Estimates, from a fitted model

For each compound: ML-estimated optical dielectric constant; ML-estimated band gap [eV]; ML-estimated highest phonon frequency [cm⁻¹]
Ge2Bi2S4Se: 13.5 1.06 318
KSrF<sub>3</sub>: 1.92 10.26 340
BeAs<sub>2</sub>: 10.1 1.22 541
Ti<sub>0.2</sub>Ce<sub>1.8</sub>I<sub>6</sub>O<sub>19</sub>: 4.26 2.98 850
PCl<sub>5</sub>: 3.29 3.66 608
Fe<sub>7</sub>LaO<sub>12</sub>: 6.1 2.06 705
Ga<sub>1.61</sub>Fe<sub>0.39</sub>O<sub>3</sub> (C2/m, #12): 3.98 2.97 763
CeTbO<sub>3</sub> (Pnma, #62): 4.00 2.76 539
Zr2Y4Fe2S13: 7.7 0.90 371
CsZr<sub>0.4</sub>W<sub>1.6</sub>O<sub>6</sub>: 4.00 3.52 994
Tl0.99Rb0.01F: 4.14 3.88 225
F: 2.24 6.13 1108
MgCu<sub>2</sub>SnSe<sub>4</sub>: 7.9 1.18 294
In2Cl3: 4.45 2.94 255
Ho4NbClO8: 4.13 3.74 816
NaSn3SbF18: 1.98 5.98 729
Na3LaCd3As4: 10.7 0.74 209
Sb<sub>1.94</sub>Bi<sub>0.06</sub>O<sub>3</sub>: 5.0 3.16 716
FeIrPO<sub>6</sub>: 5.4 1.37 1117
Al<sub>0.6</sub>In<sub>0.4</sub>N: 4.86 3.23 767
Tb10Ir8O27: 5.9 1.69 649
Zr<sub>2</sub>Cl<sub>3</sub>: 7.9 1.00 327
Cr<sub>0.59</sub>P<sub>0.41</sub>O<sub>2</sub>: 3.75 2.83 1092
P<sub>1.96</sub>As<sub>0.04</sub>: 9.8 0.46 494
Pb<sub>1.83</sub>Mg<sub>0.09</sub>Nb<sub>1.91</sub>O<sub>6.39</sub>: 5.8 3.38 865
ScHgBr<sub>4</sub>: 4.00 3.26 285
Cd<sub>0.9</sub>Zn<sub>0.1</sub>As<sub>2</sub>: 11.1 0.98 266
CrTeC5O7: 3.19 3.03 1966
KSn<sub>2</sub>F<sub>5</sub>: 2.86 4.58 466
K<sub>3</sub>LaSi<sub>2</sub>O<sub>7</sub>: 2.68 5.84 994
Co<sub>2</sub>O<sub>3</sub>: 8.2 1.51 675
AlTe: 7.8 2.08 408